Machine-learning estimates for possibly hypothetical materials:

ML-DFT-r2SCAN run on Sr2Ag4Cd5 (Fmmm) finished: ΔH_f = -0.22 eV atom⁻¹
ML-r2SCAN+rVV10 run on CaAgSeI (R-3m) finished: ΔH_f = -1.31 eV atom⁻¹